Estimates from a network trained on simulations for known or invented materials (not first-principles results)

With ML-DFT (r2SCAN), we obtain for Ba3MoN4 (Pbca, no. 61) a predicted E_g of 2.32 eV.
With ML-r2SCAN+rVV10, we obtain for Ti2Te (P-1, no. 2) a predicted E_g of 0.00 eV.
Calculations on RbMnTiCl6 (C2/c, no. 15) with ML-r2SCAN+U+rVV10 yield a predicted E_g of 1.65 eV.
With ML-DFT (r2SCAN), we obtain for Y2Ge2MoO4 (P4/nmm, no. 129) a predicted E_g of 0.00 eV.
Calculations on MgAs6S15 (Cm) with ML-r2SCAN+U yield a predicted E_g of 1.79 eV.
With ML-DFT (r2SCAN), we obtain for ZnTi6N4 (P-3m1, no. 164) a predicted E_g of 0.00 eV.
Calculations on CaCoO (P42/mmc, no. 131) with ML-DFT-PBEsol yield a predicted E_g of 0.00 eV.
With ML-DFT (r2SCAN), we obtain for Zr2PtCu (P4/mmm) a predicted E_g of 0.00 eV.
With ML-DFT (r2SCAN), we obtain for Co3Ni12Ga (P4/mmm, no. 123) a predicted E_g of 0.00 eV.
With ML-DFT (r2SCAN), we obtain for RbGa3Sb3 (Pnma) a predicted E_g of 0.00 eV.
With ML-DFT (r2SCAN), we obtain for Li2MoSe3 (Cmc21, no. 36) a predicted E_g of 0.54 eV.
With ML-DFT (LDA), we obtain for Ba4CaZr5O15 (Pmm2, no. 25) a predicted E_g of 3.32 eV.